Estimated by a model fitted to DFT

crystal & method & remark & result \\
\hline
film of HfSe₂(0001) [P-3m1] on CaPtO₃(010) [Cmcm] & ML-predicted r²SCAN+rVV10 & - & work of interfacial separation 0.96 J/m2 \\
film of PaIr₃(100) [Pm-3m] on LaCuOSe(101) [P4/nmm] & ML-predicted r²SCAN+rVV10 & this method failed a lab check: work of separation & work of interfacial separation 2.01 J/m2 \\
film of Ti₂InN(0001) [P6₃/mmc] on CrSb(10-10) [P6₃/mmc] & ML-predicted r²SCAN+rVV10 & - & work of interfacial separation 3.1 J/m2 \\
film of As(0001) [R-3m] on Bi₄O₇(010) [P-1] & ML-predicted r²SCAN+rVV10 & this method failed a lab check: work of separation & work of interfacial separation 0.32 J/m2 \\
film of CoGa(110) [Pm-3m] on RbO(011) [Immm] & ML-predicted r²SCAN+rVV10 & this method failed a lab check: work of separation & work of interfacial separation 0.53 J/m2 \\
Pm-3m CuAu3(110) on Pm-3m NbIr3(111) & ML-predicted r²SCAN+rVV10 & - & work of interfacial separation 3.34 J/m2 \\
film of BaMoO₃(110) [Pm-3m] on Pb₃O₄(100) [Pbam] & ML-predicted r²SCAN+rVV10 & this method failed a lab check: work of separation & work of interfacial separation 2.23 J/m2 \\
film of NiB(111) [Cmcm] on HoMg(100) [Pm-3m] & ML-predicted r²SCAN+rVV10 & - & work of interfacial separation 3.36 J/m2 \\
Al(111)–CaSnO₃(001) interface & ML-predicted r²SCAN+rVV10 & this method failed a lab check: a work of adhesion's change between two substrates & work of separation (WoS) 1.94 J/m2 \\
film of ErSb(100) [Fm-3m] on LaNi₂(110) [Fd-3m] & ML-predicted r²SCAN+rVV10 & - & work of interfacial separation 1.91 J/m2 \\
film of V₂GaC(0001) [P6₃/mmc] on RbF(100) [Fm-3m] & ML-predicted r²SCAN+rVV10 & this method failed a lab check: work of separation & work of interfacial separation 0.4 J/m2 \\
Fm-3m Li2O(111) on R-3m Sb2Te3(0001) & ML-predicted r²SCAN+rVV10 & - & work of interfacial separation 0.28 J/m2 \\